None of the values below was calculated or measured; each is a machine-learned estimate of what the named method would yield. Some random noise has been added.

For the segregation energy (energy change on moving the dopant from inside the semiconductor to its most stable interface site) of Al occupying one Si site where Sr meets Si(110) (remark: an idealized interface), ML-r2SCAN yields -1.1 eV.
With exchange and correlation described by ML-r2SCAN, the segregation energy (negative when the best interface site is more stable than a site inside the semiconductor) for a single S atom replacing Si sitting between the V3Ge film and the Si(001) surface (remark: an idealized interface) is -2.0 eV.
ML-r2SCAN interface segregation energy (lowest-energy interface site minus semiconductor bulk site) for an interstitial Zn atom at the buried interface of Pt2Ge (Fe2P type)-covered Si(001) (remark: an idealized interface): about -2.5 eV.
Within the ML-r2SCAN approximation, the solute segregation energy (energy with the dopant at its preferred interface site less that with it in the semiconductor) for substitutional Sb at the interface of Si(111) with an overlayer of WC (remark: an idealized interface) takes the value -1.1 eV.
At the ML-r2SCAN level, the segregation energy (best interface site versus semiconductor bulk, negative values favour pile-up) for substitutional Te at the junction of amorphous Al2O3 and Si(001) (remark: an idealized interface; a learned potential made the glass) is -2.6 eV.
Method: ML-r2SCAN; property: energy of segregation (dopant at the optimal interface site minus dopant in the semiconductor); structure: the Al interstitial at an interface site in the Ta5Si3/SiGe(001) stack (remark: an idealized interface); value: -3.2 eV.
Estimated best-site segregation energy (interface minus semiconductor interior) for an extra Cu atom between lattice sites placed at the Cu3Se2-on-Si(001) interface (remark: an idealized interface) (ML-r2SCAN): about -0.8 eV.
Our ML-r2SCAN estimate of the segregation energy (best interface site versus semiconductor bulk, negative values favour pile-up) for interstitial N in the interfacial region of LaSe (relaxed from COD 1539378)/SiGe(001) (remark: an idealized interface) is about -1.93 eV.
Question: For Ag at an interstitial site located at the Ge(001)/ZrSi2 boundary (remark: an idealized interface), what is the segregation energy (dopant energy at the best interface site minus that inside the semiconductor) in ML-r2SCAN? Answer: -1.8 eV.
Entry for substitutional B at the Si(111) face beneath a layer of TaRu (remark: an idealized interface): ML-r2SCAN dopant segregation energy = -1.14 eV.
With the ML-r2SCAN functional, the interfacial segregation energy (energy at the preferred interface site, taking the semiconductor interior as zero) for the Cl_i defect at the interface that Ge(111) forms with Hf3Si2 (remark: an idealized interface) works out to -4.1 eV.
The ML-r2SCAN result for the segregation energy (negative when the best interface site is more stable than a site inside the semiconductor) of Cl at an interstitial site at the junction of amorphous Ga2O3 and Si(001) (remark: an idealized interface; a learned potential made the glass) is about -2.52 eV.
The segregation energy for a single Zn atom replacing Si at the Si(001) face beneath a layer of Os (remark: an idealized interface), according to ML-r2SCAN, is -1.71 eV.
The ML-r2SCAN result for the segregation energy (final minus initial energy as the dopant leaves the semiconductor interior for the best interface site) of an extra Ti atom between lattice sites at the interface of Si(001) with an overlayer of NbAl3 (remark: an idealized interface) is about -1.9 eV.
For an interstitial Ta atom in the interfacial region of amorphous SiO2/Si(001) (remark: an idealized interface; a learned potential made the glass), the dopant segregation energy (best interface site relative to the semiconductor interior, negative if the interface is preferred) at the ML-r2SCAN level of theory is -0.10 eV.
For the best-site segregation energy of H at an interstitial site sitting between the MgPd (relaxed from COD 1538006) film and the Si(111) surface (remark: an idealized interface), ML-r2SCAN yields -1.2 eV.
